{"compound": "Bi3Y3P4Se2", "space_group": "Immm", "method": "ML-DFT-r2SCAN", "D(EF) with spin-orbit interaction [per eV per atom]": 0.177}